Estimates, from a fitted model

# ML-estimated bandgap [eV]; ML-estimated heat of formation [eV/atom]; ML-estimated thermal conductivity [W/(m K)]
NiMnBa₀.₆Ca₀.₄S₄ (Imma, orthorhombic) | 0.66, -1.12, 1.28
Na4Mg(SnSe3)2 | 1.98, -1.02, 0.66
CsLaSiS₄ | 4.03, -1.74, 0.92
CdLa₂Se₄ | 1.92, -1.81, 1.25
PtS₁.₉H₀.₁ | 0.96, -0.31, 22.8
Zn₁.₀₀₇Sb₀.₀₃₄₃Te₀.₉₄₅As₀.₀₁₄₇ (F4̄3m, cubic) | 2.02, -0.58, 6.4
Ba₃La₂P₄S₁₆ | 3.57, -1.43, 0.96
Zn6S5F2 | 2.89, -1.32, 2.77
LiNb3(SbO3)4 | 2.87, -2.14, 1.54
Ir₀.₆₇Se₁.₉Te₀.₁ | 0.71, -0.39, 2.55
Ho₃Al₅O₁₂ | 6.52, -3.67, 9.3
BiCeSe₃ | 0.50, -1.27, 0.66
SrIr2O6 | 0.19, -1.38, 6.4
Cl₆H₈N₂Pb | 3.85, -0.71, 0.75
Ba₀.₉₄Sr₀.₀₆Cd₂Sb₂ | 0.23, -0.60, 1.44
Bi₀.₅₅Sb₁.₄₅Te₃ | 0.16, -0.13, 1.18